Estimates, from a fitted model

Columns: ML-estimated band gap [electron-volts]; ML-estimated volume per atom [Å³]
H₃Sm(SbS₄)₂ | 2.08 21
Rb₃Sm(AsSe₄)₂ | 1.64 32
niobium tantalum bromide (Nb₂.₅Ta₀.₅Br₈) | 0.44 26
Li₀.₀₈Na₀.₉₂AsSe₂ | 1.73 25
zinc bismuth telluride (Zn₄Bi₂Te₇) | 0.66 30
sodium aluminum iron fluoride (Na₃Al₀.₇₅Fe₀.₂₅F₆) | 4.91 12.2
Y₆BN₃O₆ | 3.23 13.6
CuAl0.81Cs0.19S2 | 3.13 19.8
Ag₃PSe₃O | 1.75 22
Be₂GeSe₄ | 2.09 21
zinc copper selenide (Zn₀.₉Cu₀.₁Se) (F4̄3m) | 2.14 22
CuNi₃I₂Cl₆ | 1.71 23
Si₀.₀₆Ge₀.₉₄ | 0.78 22
aluminum gallium copper selenide (Al₀.₉₆Ga₀.₀₄CuSe₂) | 2.63 22
NiF1.9Cl0.1 (P42/mnm) | 5.85 11.4
BaLa2Te4.5Se0.5O14 | 3.80 16.5